{"formula": "BaMoS2O8", "sg": "P-3, trigonal", "xc": "ML-r2SCAN+U", "energy offset ΔE to the next same-spin valence band [eV]": 0.086}